Machine-learning estimates, not calculations

ML-r²SCAN+rVV10 predicts that Cmcm ZrGe2(001) on R-3c InF3(10-14) (remark: this method failed a lab check: work of separation) has a work of separation of 1.47 J/m².
ML-r²SCAN+rVV10 predicts that Sc2C(0001) deposited on ZnO(0001)B (remark: this method failed a lab check: work of separation) has a work of separation of 4.53 J/m².